Surrogate-model predictions

formula  system  theory  remark  result
orthorhombic Si2N2O  La substituting for Si paired with the As-on-N substitution at nearest-neighbour distance  surrogate HSE06  shallow levels aren't counted  transition level above valence band (0/-1) 2.85 eV
β-Ga2O3  Mo_Ga-Ga_i complex  ML-estimated HSE06  -  pair binding energy at total charge +2 0.87 eV